AgZn2BiS4 [I-42m], at 300 K by ML-r2SCAN → isotopically pure lattice thermal conductivity 1.61 W/(m K)
amorphous Mg39Sb33Al28 oxide by ML-r2SCAN (remark: a learned potential made the glass) → estimated gap with tail states 3.12 eV
interface between HfSi and ZrO2 by ML-r2SCAN (remark: a learned potential made the glass) → unrelaxed work of separation 2.73 J/m²
AgLaO5Sb2 [P4/mbm] by ML-r2SCAN → mean lattice thermal conductivity with one isotope of each element at 300 K by the Boltzmann equation in r2SCAN 1.78 W/(m K)